Machine-learning estimates, not calculations

tetragonal V₃B₂(201) on top of cubic ScAl₃(100) by ML-predicted r2SCAN+rVV10 => work of separation (WoS) 3.73 J/m^2
fcc Ag(110) on top of columbite CaNb₂O₆(100) by ML-predicted r2SCAN+rVV10 (remark: this method failed a lab check: work of separation) => work of separation (WoS) 0.51 J/m^2
orthorhombic SrSn(010) on top of hexagonal Cd(0001) by ML-predicted r2SCAN+rVV10 => work of separation (WoS) 0.93 J/m^2
rhombohedral CaMgC₂O₆(10-11) on top of rhombohedral Ga₂O₃(01-12) by ML-predicted r2SCAN+rVV10 => work of separation (WoS) 1.02 J/m^2
fcc Al(111) on top of cubic BAs(111)A by ML-predicted r2SCAN+rVV10 (remark: this method failed a lab check: work of separation) => work of separation (WoS) 1.8 J/m^2
hexagonal NbB₂(0001) on top of CsCl-type NdCd(110) by ML-predicted r2SCAN+rVV10 => work of separation (WoS) 3.38 J/m^2
Cmcm ScGe2(010) on R3m MoS2(0001) by ML-predicted r2SCAN+rVV10 (remark: this method failed a lab check: work of separation) => work of separation (WoS) 1.2 J/m^2
Y(0001) on TiAl-ended Ti3AlC(001) (antiperovskite structure) by ML-predicted r2SCAN+rVV10 (remark: this method has passed no lab check, and failed one on pairs that react) => interfacial cleavage energy 2.49 J/m^2
fcc Rh(111) on top of α-Cr₂O₃(0001) by ML-predicted r2SCAN+rVV10 (remark: this method failed a lab check: work of separation) => work of separation (WoS) 1.74 J/m^2
hexagonal YCu₅(0001) on top of tetragonal NbPd₃(112) by ML-predicted r2SCAN+rVV10 => work of separation (WoS) 3.95 J/m^2
orthorhombic Ti₉Se₂(100) on top of rhombohedral RbNdO₂(10-14) by ML-predicted r2SCAN+rVV10 (remark: this method failed a lab check: work of separation) => work of separation (WoS) 1.43 J/m^2
P63/mmc VP(10-10) on I4/m Nb5Se4(110) by ML-predicted r2SCAN+rVV10 => work of separation (WoS) 1.12 J/m^2
cubic AuZn(110) on top of monoclinic Cu₂GeSe₃(010) by ML-predicted r2SCAN+rVV10 (remark: this method failed a lab check: work of separation) => work of separation (WoS) 1.24 J/m^2
Cmcm CaAg(001) on P63mc MoN(11-20) by ML-predicted r2SCAN+rVV10 => work of separation (WoS) 2.12 J/m^2
hexagonal MoC(10-10) on top of hexagonal NbN(10-12) by ML-predicted r2SCAN+rVV10 => work of separation (WoS) 4.94 J/m^2
I4/mmm La2BiO2(103) on P63/mmc Ru(10-11) by ML-predicted r2SCAN+rVV10 => work of separation (WoS) 2.35 J/m^2
I4/mcm Ta2Ni(110) on R-3 CaPdF6(01-12) by ML-predicted r2SCAN+rVV10 (remark: this method failed a lab check: work of separation) => work of separation (WoS) 6.27 J/m^2
fcc Ni(100) on top of anti-ThCr2Si2-type La₂BiO₂(103) by ML-predicted r2SCAN+rVV10 => work of separation (WoS) 1.95 J/m^2
TiAl(101) on InTaO4(−111) (wolframite structure) by ML-predicted r2SCAN+rVV10 (remark: this method failed a lab check: a work of adhesion's change between two substrates) => interfacial cleavage energy 2.18 J/m^2
tetragonal Ba₃SiO₅(001) on top of wurtzite CuI(11-20) by ML-predicted r2SCAN+rVV10 => work of separation (WoS) 0.5 J/m^2
perovskite NdRhO₃(100) on top of orthorhombic GdAlO₃(001) by ML-predicted r2SCAN+rVV10 => work of separation (WoS) 3.26 J/m^2
bcc Cs(100) on top of delafossite CuCrO₂(01-12) by ML-predicted r2SCAN+rVV10 (remark: this method failed a lab check: work of separation) => work of separation (WoS) 0.78 J/m^2
tetragonal Ta₂Ni(110) on top of cubic ZrC(100) by ML-predicted r2SCAN+rVV10 => work of separation (WoS) 3.59 J/m^2
cubic LaH₂(110) on top of fcc Pt(110) by ML-predicted r2SCAN+rVV10 => work of separation (WoS) 4.01 J/m^2
hexagonal MgB₂(10-10) on top of monoclinic Sr₂B₂O₅(001) by ML-predicted r2SCAN+rVV10 (remark: this method failed a lab check: work of separation) => work of separation (WoS) 1.48 J/m^2
post-perovskite CaPtO₃(010) on top of orthorhombic RuAs₂(010) by ML-predicted r2SCAN+rVV10 => work of separation (WoS) 1.14 J/m^2
hexagonal Nb₂AlC(0001) on top of cubic LaRu₂(110) by ML-predicted r2SCAN+rVV10 => work of separation (WoS) 4.54 J/m^2
MgTiO₃(10−14) with an Ag(001) overlayer by ML-predicted r2SCAN+rVV10 (remark: this method failed a lab check: a work of adhesion's change between two substrates) => interfacial cleavage energy 0.73 J/m^2
Si-terminated La₂SiO₅(010) with a Pt(111) overlayer by ML-predicted r2SCAN+rVV10 (remark: this method failed a lab check: a work of adhesion's change between two substrates) => interfacial cleavage energy 0.99 J/m^2
orthorhombic ScGe(010) on top of SiO₂(100) (I-42d) by ML-predicted r2SCAN+rVV10 (remark: this method failed a lab check: work of separation) => work of separation (WoS) 2.34 J/m^2
tetragonal Ti₅Te₄(110) on top of orthorhombic Bi₂O₂S(021) by ML-predicted r2SCAN+rVV10 (remark: this method failed a lab check: work of separation) => work of separation (WoS) 0.79 J/m^2
P-3m1 TiSe2(0001) on Pm-3m FeNi3(111) by ML-predicted r2SCAN+rVV10 => work of separation (WoS) 1.54 J/m^2